Estimated by a model fitted to DFT

Q: What does surrogate HSE06 give for a complex of Zn substituting for Y and Zn replacing an Y atom in cubic Y2O3 (remark: shallow levels aren't counted)?
A: The +1/0 level relative to the VBM is 0.88 eV.

Q: What does surrogate HSE06 give for the Fe_Si-Sc_Si complex in α-quartz SiO2 (P3221) (remark: shallow levels aren't counted)?
A: The transition level for +1/0 relative to the VBM is 0.65 eV.